Surrogate-model predictions

Crystal & Case & Theory & Binding energy in the neutral charge state [eV] \\
\hline
B4 ZnO & complex of Ga in place of one Zn atom and a Cl atom at an interstitial site & ML-predicted HSE06 & -0.65 \\